Approximate values from a learned model

ML-r2SCAN+U run on TlSmW2O8 [C2/c, no. 15] (remark: 4f levels left out) finished: predicted band-gap energy = 3.47 eV
ML-DFT (r2SCAN) run on TaIn3Cu2Pd15 [C2/m, no. 12] finished: predicted band-gap energy = 0.00 eV
ML-DFT (r2SCAN) run on Cs3KMgTi4H4O7 [P-1, no. 2] finished: predicted band-gap energy = 0.47 eV
ML-DFT (r2SCAN) run on KCuCrSe3 [P2_1/m, no. 11] finished: predicted band-gap energy = 0.00 eV
ML-DFT (r2SCAN) run on Pd6PtAl2 [R-3m, no. 166] finished: predicted band-gap energy = 0.00 eV
ML-DFT (r2SCAN) run on Sb6(B3O9)(BO3)3 [Pm, no. 6] finished: predicted band-gap energy = 3.79 eV
ML-DFT (r2SCAN) run on Nd5Bi4Se [Immm, no. 71] (remark: 4f levels left out) finished: predicted band-gap energy = 0.00 eV
ML-r2SCAN+rVV10 run on Sn2O3Te [P21/c] finished: predicted band-gap energy = 0.00 eV